# Neural-network predictions for known or invented materials

With ML-r2SCAN meta-GGA, we obtain for OSrZr (space group Pmma) a V/N of 22.7 Å³/atom.
Calculations on Y2InSn3 (space group Cmmm) with ML-r2SCAN+rVV10 yield a smallest principal Drude plasma energy ħω_p of 4.28 eV.
With ML-r2SCAN+rVV10, we obtain for ordered Cs0.25K1.75Na2CeS4 (space group R3) an electron DOS mass m_de of 34 m_0.
With ML-r2SCAN+rVV10, we obtain for ordered Ge0.5Si1.5HBr (space group Pm) a m_dh* of 1.10 m_0.
With ML-r2SCAN meta-GGA, we obtain for AsK3Mg2O6 (space group C2/m) a density of 3.78 g/cm³.
With ML-r2SCAN meta-GGA, we obtain for CrFeInO4 (space group Imma) a density of 5.82 g/cm³.
Calculations on ordered Ta1.5Nb1.5Pd (space group R32) with ML-r2SCAN meta-GGA yield a minimum plasma energy ħω_p of 2.93 eV.
Calculations on Al2Ce3Mg2 (space group Cmmm) with ML-r2SCAN meta-GGA yield a maximum Drude plasma frequency of 2.61 eV.